Within ML-r2SCAN, quasi-harmonic to first order, Pd6Ca23Si in Fm-3m is found to have a mean linear thermal expansion at 300 K by r2SCAN of 16.4 10⁻⁶/K.
AlAu3N4 in Cm was studied in ML-r2SCAN, where its mean linear thermal expansion at 300 K equals 4.9 ppm/K.
Pt7Zn7AlSc24Ba in C2/m was studied in ML-r2SCAN, where its mean linear thermal expansion at 300 K equals 10.9 ppm/K.
La3AgGa3 in C2/m was studied in ML-r2SCAN, quasi-harmonic to first order, where its mean linear thermal expansion at 300 K by r2SCAN equals 13.4 10⁻⁶/K.
Within ML-r2SCAN, quasi-harmonic to first order, Y5Al2S4N2 in I4/mmm is found to have a mean linear thermal expansion at 300 K by r2SCAN of 10.5 10⁻⁶/K.
Within ML-r2SCAN, CsFe6O9 in Cm is found to have a mean linear thermal expansion at 300 K of 8.7 ppm/K.
Within ML-r2SCAN, Si17Ge3 in I-42m is found to have a mean linear thermal expansion at 300 K of 3.7 ppm/K.
Within ML-r2SCAN, quasi-harmonic to first order, BaCu2Te9Pb3 in P-1 is found to have a mean linear thermal expansion at 300 K by r2SCAN of 19.3 10⁻⁶/K.
Within ML-r2SCAN+rVV10, quasi-harmonic to first order, CuAlTeSe in Cc is found to have a mean linear thermal expansion at 300 K by r2SCAN of 8.2 10⁻⁶/K.
Within ML-r2SCAN, quasi-harmonic to first order, GeLaN2 in P4/mmm is found to have a mean linear thermal expansion at 300 K by r2SCAN of 12.5 10⁻⁶/K.
Bi2TlCs3 in P-1 was studied in ML-r2SCAN+rVV10, quasi-harmonic to first order, where its mean linear thermal expansion at 300 K by r2SCAN equals 30.8 10⁻⁶/K.
Within ML-r2SCAN, Ru3Co in P-6m2 is found to have a mean linear thermal expansion at 300 K of 8.5 ppm/K.